Estimates for ideal, clean interfaces

formula, functional, remark, work of separation [J/m²]
cubic osmium monosilicide (100) with a rhombohedral lanthanum aluminate (01-12) overlayer, ML-r2SCAN+rVV10, -, 1.58
orthorhombic dicalcium germanide (001) with a B2 HoRh(110) overlayer, ML-r2SCAN+rVV10, this method failed a lab check: work of separation, 1.47
orthorhombic YCuS2(001) with a monoclinic PbTi3O7(101) overlayer, ML-r2SCAN+rVV10, -, 0.52
R-3m KDyS2(10-14) on Fm-3m Ar(111), ML-r2SCAN+rVV10, -, 0.11
silica(110) [I-42d] with a tetragonal tungsten monoboride (001) overlayer, ML-r2SCAN+rVV10, this method failed a lab check: work of separation, 1.55
Si-terminated trivanadium silicide (111) with an iron(110) overlayer, ML-r2SCAN+rVV10, "this method has passed no lab check, and failed one on pairs that react", 4.25
MAX-phase V2GaC(0001) with a hexagonal molybdenum mononitride (11-20) overlayer, ML-r2SCAN+rVV10, -, 5.09
N-terminated ditantalum nitride (11−21) with an osmium(0001) overlayer, ML-r2SCAN+rVV10, "this method has passed no lab check, and failed one on pairs that react", 3.6
P63/mmc Mo2GaC(10-10) on Fm-3m Xe(110), ML-r2SCAN+rVV10, this method failed a lab check: work of separation, 0.18
I4/mmm Sr4As2O(001) on Pnma NaMgF3(101), ML-r2SCAN+rVV10, -, 0.58
Fddd TiGe2(001) on P63/mmc Hf2S(0001), ML-r2SCAN+rVV10, -, 3.77
orthorhombic Y3Ge4(001) with an anti-ThCr2Si2-type La2BiO2(103) overlayer, ML-r2SCAN+rVV10, -, 1.26